To the reader: each result here is what a machine-learned model estimates the named functional would give, not a calculation or measurement. Some random noise has been added.

The ML-estimated DFT (r2SCAN) data give the solute segregation energy (energy with the dopant at its preferred interface site less that with it in the semiconductor) for an extra H atom between lattice sites placed at the Mo3P (relaxed from COD 4333614)-on-Si(111) interface (remark: an idealized interface) as about -0.51 eV.
Here the relaxed work of separation for a layer of NiAl(110) on a substrate of N-ended ε-TaN-structured TaN(11-21) with 14.3 atoms/nm² of O sandwiched between them (remark: this method has passed no lab check, and failed one on pairs that react) is given by ML-estimated r²SCAN+rVV10 as about 2.5 J m⁻².
According to ML-estimated hybrid DFT (HSE06), the pairing energy (neutral pair from neutral constituents, positive = bound) for the $\mathrm{Ni_{i}}$-$\mathrm{Te_{S}}$ associate in 2H-MoS$_2$ (P6$_3$/mmc) equals 0.2 eV.
Result for H on O's site next to interstitial W in rutile GeO2 (P42/mnm), ML-estimated hybrid DFT (HSE06) level, Eb (neutral pair from neutral constituents, positive if bound): 3.3 eV.
The ML-estimated hybrid DFT (HSE06) value of the binding energy Eb (neutral defects, isolated defects minus complex) for the C-Zn pair (C_Ge–Zn_i) in diamond-cubic Ge (Fd-3m) is 0.5 eV.
Question: For the Nb-Zr pair (Nb_i–Zr_Si) in zinc-blende SiGe (long-range-ordered alloy), what is the binding energy (positive if they attract) (between neutral defects) in ML-estimated hybrid DFT (HSE06)? Answer: 1.29 eV.
The pair binding energy (energy cost of separating the pair) for neutral pair from neutral constituents that ML-estimated hybrid DFT (HSE06) assigns to the Co interstitial next to Hf incorporated on the La sublattice in rhombohedral perovskite AlLaO₃ is about 2.0 eV.
This section concerns a defect pair of an interstitial Nb atom and a substitutional Li atom in diamond cubic Si (Fd-3m, #227), whose E_bind (neutral defects, energy cost of separating the pair) in ML-estimated hybrid DFT (HSE06) is 2.88 eV.
The ML-estimated hybrid DFT (HSE06) value of the binding energy of the complex (positive = bound) for neutral defects for interstitial Pt next to interstitial Zr in diamond-cubic Ge (Fd-3m) is about 1.2 eV.
For one Na atom in an interstitial position at the buried interface of Pt5Ga3 (relaxed from COD 1523253)-covered Si(001) (remark: an idealized interface), the dopant segregation energy (positive if the dopant prefers the semiconductor interior to every interface site) expected from ML-estimated DFT (r2SCAN) is -1.8 eV.
Note that the ML-estimated hybrid DFT (HSE06) overall cluster binding energy (all species neutral, positive when more stable than the fully separated parts) for a vacancy whose nearest neighbours include one Zn and two Al in α-Ge is about 2.0 eV.
Note on the a-Y0.8Ta0.2O1.7/SiGe3(001) interface with substitutional B (remark: an idealized interface; a learned potential made the glass): dopant segregation energy (positive if the dopant prefers the semiconductor interior to every interface site) with ML-estimated DFT (r2SCAN) is about -0.56 eV.
The ML-estimated DFT (r2SCAN) number for the interfacial dopant segregation energy of the Cu interstitial located at the Ge(001)/RuB2 boundary (remark: an idealized interface) is -1.66 eV.
For vanadium at an interstitial site at the plane of contact between Zr2Si and SiGe(110) (remark: an idealized interface), the interface segregation energy at the ML-estimated DFT (r2SCAN) level of theory is -2.5 eV.
In the ML-estimated hybrid DFT (HSE06) description of Ti on Al's site next to W on Al's site in wurtzite AlN (P63mc), the binding energy (positive if they attract) (between neutral defects) is 0.43 eV.
